A fitted model's guesses for known or invented materials

Calculations on Cu2In2TeS3 in C2 (at 300 K) with ML-r2SCAN meta-GGA yield a lattice thermal conductivity of 6.2 W/(m K). Calculations on Cd2CS4 in I-42m (at 300 K) with ML-r2SCAN+rVV10 yield a lattice thermal conductivity of 2.07 W/(m K). With ML-r2SCAN meta-GGA, we obtain for Ni3 O4 Rb2 in Fmmm, #69 (at a temperature of 300 K) a lattice thermal conductivity of 6.1 W/(m K). Calculations on Cu1 Ga1 Se4 Zn2 in I-42m, #121 (at a temperature of 300 K) with ML-r2SCAN meta-GGA yield a lattice thermal conductivity of 9.7 W/(m K). Calculations on Br2 O6 W1 in P21/c, #14 (at a temperature of 300 K) with ML-r2SCAN+rVV10 yield a lattice thermal conductivity of 2.00 W/(m K). Calculations on Ce1 Cu1 Fr1 S3 in Cmcm, #63 (at a temperature of 300 K) with ML-r2SCAN+rVV10 yield a lattice thermal conductivity of 2.20 W/(m K). Calculations on Bi1 Cs1 S2 in C2/c, #15 (at a temperature of 300 K) with ML-r2SCAN+rVV10 yield a lattice thermal conductivity of 0.67 W/(m K). With ML-r2SCAN+U, we obtain for Al2 Ni1 O4 in P4122, #91 (at a temperature of 300 K) a lattice thermal conductivity of 35.8 W/(m K). With ML-r2SCAN+U, we obtain for Ta2 Te12 Zn3 in C2/c, #15 (at a temperature of 300 K) a lattice thermal conductivity of 1.16 W/(m K). With ML-r2SCAN meta-GGA, we obtain for Ca1 Na2 O12 P4 in P4/nbm, #125 (at a temperature of 300 K) a lattice thermal conductivity of 2.65 W/(m K). With ML-r2SCAN meta-GGA, we obtain for Al2Zn7Cd7O17 in R-3m (at 300 K) a lattice thermal conductivity of 3.9 W/(m K). With ML-r2SCAN meta-GGA, we obtain for Ga3 In1 Ni2 O12 Te1 Zn1 in P-1, #2 (at a temperature of 300 K) a lattice thermal conductivity of 7.4 W/(m K). Calculations on CuMoO4 in P2/c (at 300 K) with ML-r2SCAN+U+rVV10 yield a lattice thermal conductivity of 5.7 W/(m K). With ML-r2SCAN meta-GGA, we obtain for Os1 Sb1 Te1 in P21/c, #14 (at a temperature of 300 K) a lattice thermal conductivity of 22.1 W/(m K). With ML-r2SCAN+rVV10, we obtain for RbCdAuSe2 in Pcca (at 300 K) a lattice thermal conductivity of 0.46 W/(m K). With ML-r2SCAN meta-GGA, we obtain for Na6 O9 S2 in Fm-3m, #225 (at a temperature of 300 K) a lattice thermal conductivity of 2.66 W/(m K).